Machine-learning estimates, not calculations

Calculations on the complex formed by a phosphorus atom occupying a nitrogen lattice site and a hafnium atom occupying a gallium lattice site (PN–HfGa) in wurtzite GaN in P6_3mc, No. 186 with ML-HSE06 yield a binding energy (positive if they attract) (Fermi level at the valence band's top) of -0.38 eV.

With surrogate HSE06, we obtain for the complex formed by carbon at an interstitial site and an oxygen vacancy (C_i–V_O) in beta-Ga2O3 in C2/m, No. 12 a binding energy (positive if they attract) (v_O(0) + C_i(+1) → v_O–C_i(+1)) of 0.85 eV.

Calculations on the complex formed by a tellurium atom occupying an oxygen lattice site and a germanium atom occupying a silicon lattice site (TeO–GeSi) in alpha-quartz SiO2 in P3_221, No. 154 with ML-estimated HSE06 yield a binding energy (positive if they attract) (between neutral defects) of 0.63 eV.

Calculations on the complex formed by an yttrium atom occupying a gallium lattice site and a barium atom occupying a zinc lattice site (YGa–BaZn) in monoclinic InGaZnO4 in P2/m, No. 10 (atomically ordered alloy) with ML-predicted HSE06 yield a binding energy (positive if they attract) (between neutral defects) of 0.13 eV.

Calculations on the complex formed by an oxygen vacancy and a sodium atom occupying a hafnium lattice site (VO–NaHf) in monoclinic HfO2 in P2_1/c, No. 14 with ML-predicted HSE06 yield a binding energy (positive if they attract) (Na_Hf(-3) + v_O(+2) → Na_Hf–v_O(-1)) of 2.48 eV.

With ML-HSE06, we obtain for Ge on Si's site next to interstitial vanadium (V, which isn't a vacancy) in diamond cubic Si in Fd-3m a binding energy (positive if they attract) (Fermi level at the conduction band's bottom) of 0.03 eV.

With surrogate HSE06, we obtain for the complex formed by a sodium atom occupying an aluminum lattice site and a germanium atom occupying an aluminum lattice site (NaAl–GeAl) in 2H-AlN a binding energy (positive if they attract) (Fermi level at the valence band's top) of -0.11 eV.

Calculations on the complex formed by a tin atom occupying an aluminum lattice site and a scandium atom occupying an aluminum lattice site (SnAl–ScAl) in alpha-Al2O3 in R-3c, No. 167 with estimated HSE06 yield a binding energy (positive if they attract) (Sc_Al(0) + Sn_Al(-1) → Sc_Al–Sn_Al(-1)) of 0.4 eV.

Calculations on the complex formed by a selenium vacancy and a beryllium atom occupying a tungsten lattice site (VSe–BeW) in 2H-WSe2 in P6_3/mmc, No. 194 with estimated HSE06 yield a binding energy (positive if they attract) (Be_W(-1) + v_Se(0) → Be_W–v_Se(-1)) of 1.15 eV.

With surrogate HSE06, we obtain for the complex formed by a phosphorus atom occupying a germanium lattice site and a bromine atom occupying a silicon lattice site (PGe–BrSi) in zinc-blende Si0.5Ge0.5 in F-43m, No. 216 (atomically ordered alloy) a binding energy (positive if they attract) (Br_Si(-1) + P_Ge(+1) → Br_Si–P_Ge(0)) of 1.13 eV.

With ML-predicted HSE06, we obtain for In on Al's site next to S on O's site in rhombohedral LaAlO3 in R-3c a binding energy (positive if they attract) (In_Al(0) + S_O(0) → In_Al–S_O(0)) of 0.15 eV.

With ML-HSE06, we obtain for the complex formed by a silicon vacancy and a potassium atom occupying a silicon lattice site (VSi–KSi) in beta-Si3N4 in P6_3/m, No. 176 a binding energy (positive if they attract) (K_Si(-2) + v_Si(-2) → K_Si–v_Si(-4)) of 0.91 eV.

Calculations on the complex formed by a nickel atom occupying a silicon lattice site and a beryllium atom occupying a silicon lattice site (NiSi–BeSi) in orthorhombic Si2N2O in Cmc2_1, No. 36 with ML-estimated HSE06 yield a binding energy (positive if they attract) (Be_Si(+1) + Ni_Si(0) → Be_Si–Ni_Si(+1)) of 1.04 eV.

Calculations on the complex formed by copper at an interstitial site and an oxygen atom occupying a carbon lattice site (Cu_i–O_C) in 4H-SiC with ML-predicted HSE06 yield a binding energy (positive if they attract) (O_C(0) + Cu_i(+1) → O_C–Cu_i(+1)) of 1.72 eV.

With ML-HSE06, we obtain for the complex formed by a copper atom occupying a gallium lattice site and a calcium atom occupying a gallium lattice site (CuGa–CaGa) in cubic GaAs a binding energy (positive if they attract) (Ca_Ga(-1) + Cu_Ga(-2) → Ca_Ga–Cu_Ga(-3)) of -0.52 eV.

With ML-predicted HSE06, we obtain for Be on Zr's site next to Ta on Hf's site in HfZrO4 in Pc (an ordered alloy) a binding energy (positive if they attract) (Be_Zr(-2) + Ta_Hf(-3) → Be_Zr–Ta_Hf(-5)) of -0.42 eV.